1. a-Te34Sb32S22Ge12: ML-r²SCAN+rVV10 (remark: a learned potential made the glass) material density 5.14 g cm⁻³
2. a-B2O3-In2O3-SnO2 (30.5 mol% In2O3 and 30.5 mol% SnO2, balance B2O3): ML-r²SCAN+rVV10 (remark: a learned potential made the glass) material density 5.05 g cm⁻³
3. Co74P18Nb8 metallic glass: ML-r2SCAN meta-GGA (remark: a learned potential made the glass) material density 8.26 g cm⁻³
4. amorphous Sn56Ca31Zn7Ga6 oxide: ML-r²SCAN+rVV10 (remark: a learned potential made the glass) material density 5.44 g cm⁻³
5. amorphous Al71Ni21Si8 oxide: ML-r²SCAN+rVV10 (remark: a learned potential made the glass) material density 3.45 g cm⁻³
6. Hf56W44 metallic glass: ML-r2SCAN meta-GGA (remark: a learned potential made the glass) material density 15.41 g cm⁻³
7. a-Ta2O5-HfO2-ZnO (28.6 mol% HfO2 and 28.6 mol% ZnO, balance Ta2O5): ML-r²SCAN+rVV10 (remark: a learned potential made the glass) material density 7.88 g cm⁻³
8. amorphous Ni59Co24Zr12Ga5: ML-r2SCAN meta-GGA (remark: a learned potential made the glass) material density 8.62 g cm⁻³
9. amorphous Al65Ti24La11 oxide: ML-r²SCAN+rVV10 (remark: a learned potential made the glass) material density 3.85 g cm⁻³
10. a-HfO2-ZrO2-TeO2 (17 mol% ZrO2 and 16 mol% TeO2, balance HfO2): ML-r²SCAN+rVV10 (remark: a learned potential made the glass) material density 8.00 g cm⁻³
11. a-ZnO-ZrO2 (26 mol% ZrO2, balance ZnO): ML-r²SCAN+rVV10 (remark: a learned potential made the glass) material density 5.52 g cm⁻³
12. amorphous Zn75Ti25 oxynitride with 50% N: ML-r²SCAN+rVV10 (remark: a learned potential made the glass) material density 5.06 g cm⁻³